Surrogate-model predictions for known or invented materials (not first-principles results):

ML-DFT (PBEsol) predicts that a (100)-oriented Ba6RhAu3 surface in P21/c, no. 14 has a specific surface energy of 0.41 J m⁻².
ML-r2SCAN meta-GGA gives NbTc23O48 in P1 a bulk modulus K of 205 GPa.
an ML model of a dielectric-dependent hybrid + SOC gives a LaScO3/CaZr0.5Ti0.5O3 heterostructure on KTaO3(001) (remark: this method failed a lab check) a VBO (LaScO3 relative to CaZr0.5Ti0.5O3) of 0.26 eV.
ML-DFT (PBEsol) gives the (0001) surface of Rb6PdGe2 in R-3m a work function Φ of 1.80 eV.
ML-HSE06 + SOC predicts that an In0.5625Al0.125Ga0.3125As/Al0.4375Ga0.5625As0.4375Sb0.5625 heterostructure on InAs(001) (remark: this method failed a lab check) has a CBO (Al0.4375Ga0.5625As0.4375Sb0.5625 relative to In0.5625Al0.125Ga0.3125As) of 0.75 eV.
ML-r2SCAN meta-GGA predicts that PbTiO3 in Amm2, no. 38 has a G of 50 GPa.
ML-r2SCAN meta-GGA gives oxygen in palladium at 550 K a Gibbs free energy of grain boundary segregation of -0.57 eV.
ML-HSE06 hybrid DFT gives C3H3Cu3I3N3 in Pnma, no. 62 a predicted VBM–CBM gap of 3.04 eV.
ML-r²SCAN+rVV10 with HSE06 band edges predicts that S vacancy in TiInAg4PS6 in P-1 (remark: further charges may be stable) has a (0/-) level relative to the valence band maximum of 1.33 eV.
ML-HSE06 hybrid DFT predicts that an As monovacancy in ScAs in F-43m, no. 216 (remark: further charges may be stable) has a (+/0) level relative to the valence band maximum of 1.64 eV.
ML-r²SCAN with HSE06 band edges predicts that a film of RuB2 on O-terminated diamond (001) (remark: this method failed a lab check) has an electron Schottky barrier of 3.09 eV.
ML-r2SCAN meta-GGA gives melt-quenched amorphous Fe–B–P (60 at.% Fe, 14 at.% B and 26 at.% P) (remark: a learned potential made the glass) a density ρ of 6.50 g/cm³.